Estimates, from a fitted model

# ML-estimated E_g [eV]; ML-estimated Debye temperature [K]; ML-estimated thermal conductivity [W m⁻¹ K⁻¹]; ML-estimated enthalpy of formation ΔH_f [eV atom⁻¹]
Ga0.03In1.97HgS4: 1.80, 208, 1.67, -0.63
YbLiS2: 2.70, 304, 2.70, -2.03
TlBiS3 (space group P21/c): 1.10, 165, 0.66, -0.29
KNdSi0.4Ge0.6S4: 3.29, 238, 1.09, -1.54
SnS0.62Se1.38: 1.40, 194, 3.31, -0.46
Ba0.88Sr0.12O: 4.14, 290, 1.27, -2.87
Zr3Te2As2H2O16: 4.35, 351, 1.86, -2.14
TaCsAs2O8: 4.17, 278, 2.51, -2.08
Cs0.2K1.8In12Se19: 1.79, 168, 0.98, -0.74
NaSc0.8V0.2Se2O6: 3.31, 342, 1.73, -1.85
BiK0.3Ag0.7O2: 2.42, 201, 1.18, -1.04
Zn0.82Mg0.18Ga2O4 (space group Fd-3m): 4.65, 558, 8.1, -2.24
PdSrSe3: 0.93, 195, 1.13, -0.98
Ba3Mn3AgAsS8: 1.90, 255, 0.78, -1.39
NiGeS: 0.47, 428, 5.6, -0.46
Cd4In5RbTe12: 1.37, 145, 0.69, -0.50
NiTa2O5: 2.39, 400, 3.58, -2.59
CrCoSm2O6: 1.21, 421, 2.36, -2.89
IrCs2Br6O18: 2.20, 180, 1.24, -0.36
BiGaCl2O: 2.67, 183, 1.01, -1.35
Y2Be2O5: 6.40, 627, 4.76, -3.55
Be2Na3F7: 10.29, 391, 2.71, -3.33
Ga0.7Fe1.3O3: 2.17, 584, 8.4, -1.89
Bi0.8Sb1.2YO4Cl: 2.25, 319, 1.69, -2.22
MgKSiO3F: 7.66, 549, 2.53, -3.16
SrTi0.74Si1.26O5: 3.89, 514, 2.39, -3.31
CuBr0.25Cl0.75: 3.10, 178, 0.65, -0.66
BiHgSCl2: 2.27, 151, 0.487, -0.71
Mg0.6Mn0.4SnN2: 1.70, 525, 10.8, -0.45
Tb0.8Gd0.2ScO3 (space group Pnma): 5.63, 527, 2.23, -3.92
RbErS2O8: 7.51, 320, 1.95, -2.36
Bi1.43Sb0.57Te3: 0.15, 162, 1.21, -0.15